The following values are all machine-learning estimates of the named functional's results, rather than calculations or measurements. Some random noise has been added.

Here the work of separation (relaxed separated slabs minus the joined interface, per unit area, with the impurity on its preferred side) for Sn(100) bonded to Mo-ended Mo2B(001) (CuAl2 structure) with an amount of S equivalent to 0.20 ML in between (remark: this method has passed no lab check, and failed one on pairs that react) is given by surrogate r2SCAN+rVV10 as about 2.1 J/m2.
Checked the surrogate r2SCAN+rVV10 relaxed separation work for Sn(100) deposited over N impurities at 5.7e14 cm⁻² on ZrSiO4(101) (zircon structure) (remark: this method failed a lab check: a work of adhesion's change between two substrates) and got 1.5 J/m2.
In the surrogate r2SCAN description of a layer of TiAl(101) on a substrate of Al-ended 211 MAX-type V2AlC(0001) with O impurities at 9.9e14 cm⁻² sandwiched between them (remark: not checked against measurements), the work of separation is 1.3 J/m².
The surrogate r2SCAN+rVV10 value of the work of adhesion (energy per area to part the interface into relaxed surfaces, leaving the impurity where the energy is lower) for the Bi(0001)/WO3(001) (monoclinic tungsten trioxide structure) interface after the addition of a sheet density of 1.2e15 S atoms per cm² (remark: this method failed a lab check: a work of adhesion's change between two substrates) is 0.4 J/m2.
Property: interfacial work of separation (both surfaces relaxed, impurity retained by the one that binds it more strongly); system: Ga(010) in contact with Y2O3(110) (bixbyite structure) across an interface containing 13.9 atoms of H per square nanometre (remark: not checked against measurements); surrogate r2SCAN value: 0.7 J/m2.
What does surrogate r2SCAN give for the relaxed adhesion energy (work per area to split the interface, minimized over which surface keeps the impurity) of Rh(111) on rhombohedral perovskite-type LaAlO3(10-10) with 6.4e14 atoms/cm² of O where the two meet (remark: not checked against measurements)? 0.85 J/m².
The relaxed separation work (lower of the values for leaving the impurity on the film or on the substrate) for Bi(0001) on fluorite-type CoSi2(111) with 4.1 atoms/nm² of C where the two meet (remark: not checked against measurements), according to surrogate r2SCAN, is 0.18 J/m².
The surrogate r2SCAN value of the work of adhesion (energy per area to part the interface into relaxed surfaces, leaving the impurity where the energy is lower) for the RuAl(110)/MoB(112) (α-MoB structure) stack with Cl at a coverage of 0.17 ML between the layers (remark: not checked against measurements) is about 1.20 J/m².
The surrogate r2SCAN data give the relaxed separation work (lower of the values for leaving the impurity on the film or on the substrate) for Cu(111) deposited over 1.1e15 atoms/cm² of Ti on β-YF3-type YF3(010) (remark: not checked against measurements) as about 1.1 J/m².
With surrogate r2SCAN, the film-substrate work of separation (including relaxation, with the impurity remaining on the surface where it is more stable) for RuO2(101) (rutile structure) coated with Pd(001), with Cl at 11.7 atoms per nm² at the boundary (remark: not checked against measurements) is about 0.7 J/m2.
With surrogate r2SCAN, the relaxed work of separation (cost per unit area of detaching the film, with the impurity on the more favourable face) for NiAl(110) on Sc-ended ScB2(11-21) (aluminium diboride structure) with 2.4 C atoms per square nanometre where the two meet (remark: not checked against measurements) is 2.1 J/m².
Note on the Ag(001)/ζ-Fe2N-type W2C(111) junction incorporating C at 3.1 atoms per nm² (remark: this method has passed no lab check, and failed one on pairs that react): relaxed adhesion energy (work per area to split the interface, minimized over which surface keeps the impurity) with surrogate r2SCAN+rVV10 is 2.10 J/m².
Property: interfacial work of separation; system: tetragonal zirconia-type HfO2(101) coated with Ir(111), with 13.4 atoms of H per square nanometre at the boundary (remark: not checked against measurements); surrogate r2SCAN value: 0.3 J/m².
In the case of the CoAl(110)/MgO(001) (rock salt structure) interface with 0.20 ML of O (remark: this method failed a lab check: a work of adhesion's change between two substrates), the work of separation after relaxation from surrogate r2SCAN+rVV10 is 0.9 J/m2.
For Rh(111) on IrO2(101) (rutile structure) with 13.3 atoms/nm² of S where the two meet (remark: this method has passed no lab check, and failed one on pairs that react), we find the surrogate r2SCAN+rVV10 relaxed work of adhesion to be about 1.1 J/m2.
Surrogate r2SCAN relaxed separation energy per unit area for an interface holding P impurities at 1.2e15 cm⁻² between Mo(110) and ZrO2(001) (tetragonal zirconia structure) (remark: not checked against measurements): about 0.05 J/m².
Surrogate r2SCAN | Sn(100) on Ga2O3(100) (β-gallia structure) with H at a dose of 6.5e14 cm^-2 where the two meet (remark: not checked against measurements) | work of separation | 0.12 J/m²
With the surrogate r2SCAN functional, the film-substrate work of separation (including relaxation, with the impurity remaining on the surface where it is more stable) for Bi(0001) on zircon-type YVO4(100) with Al at 12.7 atoms per nm² trapped beneath the film (remark: not checked against measurements) works out to 0.65 J/m2.
